Throughout this document, values are a machine-learned model's estimates of what the named functional would produce, not calculations or measurements. Some random noise has been added.

For the interface segregation energy of Mo3Si (A15) on SiGe(110) with the Al_Si substitutional defect at the interface (remark: an idealized interface), surrogate r2SCAN yields about -1.2 eV.
Result for the Cu interstitial at the plane of contact between Ga and Ge(001) (remark: an idealized interface), surrogate r2SCAN level, best-site segregation energy (interface minus semiconductor interior): -1.6 eV.
In this work, the dopant segregation energy for Be at a site normally held by Si where Bi (arsenic type) meets Si(001) (remark: an idealized interface) at the surrogate r2SCAN level is -1.10 eV.
Surrogate r2SCAN predicts the interface segregation energy for a single Al atom replacing Si at the plane of contact between Sc5Si3 and Si(111) (remark: an idealized interface) to be about -1.1 eV.
Density functional theory with surrogate r2SCAN puts the interfacial dopant segregation energy for Ti at an interstitial site where V3Ge meets SiGe(110) (remark: an idealized interface) at -2.0 eV.
Within the surrogate r2SCAN approximation, the segregation energy (dopant energy at the best interface site minus that inside the semiconductor) for B on the Si sublattice at the Sc3RuC4/Si(110) interface (remark: an idealized interface) takes the value -0.3 eV.
At the surrogate r2SCAN level, the interfacial segregation energy (energy at the preferred interface site, taking the semiconductor interior as zero) for one Hf atom in an interstitial position in the interfacial region of Ti/Si(110) (remark: an idealized interface) is about -2.20 eV.
The surrogate r2SCAN result for the segregation energy of Ni at an interstitial site where ScNiSi meets Si(001) (remark: an idealized interface) is -1.2 eV.
Going by surrogate r2SCAN, the interface segregation energy (lowest-energy interface site minus semiconductor bulk site) for a substitutional Mg atom at the buried interface of amorphous Lu0.8Nb0.2O1.7-covered Ge(001) (remark: an idealized interface; a learned potential made the glass) should be about -2.8 eV.
At the surrogate r2SCAN level, the dopant segregation energy (positive if the dopant prefers the semiconductor interior to every interface site) for the Hf5Ge3/SiGe(001) interface with N at an interstitial site (remark: an idealized interface) is -2.69 eV.
Note that the surrogate r2SCAN interfacial segregation energy for an interface between Hf2Si (CuAl2 type) and Ge(001) containing substitutional Te on the Ge site (remark: an idealized interface) is -2.3 eV.
For a single Au interstitial at an interface site in the Nb4N5/Si(001) stack (remark: an idealized interface), the segregation energy (best interface site versus semiconductor bulk, negative values favour pile-up) expected from surrogate r2SCAN is -1.3 eV.
